Surrogate-model predictions

At the ML-predicted r2SCAN+rVV10 level, the LaCd(110)/ThOS(001) interface (remark: this method failed a lab check: work of separation) shows a W_sep of 1.24 J m-2.
At the ML-predicted r2SCAN+rVV10 level, the Pt2Si(112)/GdScO3(110) interface (remark: this method failed a lab check: work of separation) shows a W_sep of 1.32 J m-2.
At the ML-predicted r2SCAN+rVV10 level, the KCl(110)/HfS3(001) interface shows a W_sep of 0.23 J m-2.
According to ML-predicted r2SCAN+rVV10, Cmcm TaB(010) on P63/mmc CuScO2(10-10) (remark: this method failed a lab check: work of separation) has a W_sep of 2.83 J m-2.
According to ML-predicted r2SCAN+rVV10, the Nb3Au(110)/Ti(0001) interface has a W_sep of 4.57 J m-2.
According to ML-predicted r2SCAN+rVV10, the Y2BiO2(103)/Hf2Si(101) interface has a W_sep of 1.97 J m-2.
According to ML-predicted r2SCAN+rVV10, the Os(0001)/Ba3P2O8(0001) interface (remark: this method failed a lab check: work of separation) has a W_sep of 0.54 J m-2.
According to ML-predicted r2SCAN+rVV10, Pnma SrNbO3(101) on Pm-3m KMgH3(100) (remark: this method failed a lab check: work of separation) has a W_sep of 1.11 J m-2.